{"formula": "trigonal SrBi4P", "sg": "P-3m1", "xc": "ML-r2SCAN+rVV10", "net magnetic moment [μB/atom]": 0.000}
{"formula": "monoclinic C6H5O4N2F", "sg": "P21/c", "xc": "ML-r2SCAN+rVV10", "net magnetic moment [μB/atom]": 0.000}
{"formula": "hexagonal EuTiCr3As5", "sg": "P-6m2", "xc": "ML-r2SCAN", "net magnetic moment [μB/atom]": 0.005}
{"formula": "orthorhombic KBaAs", "sg": "Pnma", "xc": "ML-r2SCAN", "net magnetic moment [μB/atom]": 0.000}